# Machine-learning estimates

[ML-r2SCAN+U] monoclinic TaPb2O6 (C2, no. 5): predicted energy band gap = 0.96 eV
[ML-r2SCAN+rVV10] Cr5H6ClO2 (P21/c): predicted energy band gap = 0.88 eV
[ML-r2SCAN+rVV10] cubic LiMg6AlO8 (Fm-3m, no. 225): predicted energy band gap = 6.20 eV
[ML-r2SCAN] Au5In2Ge (P4/mmm): predicted energy band gap = 0.00 eV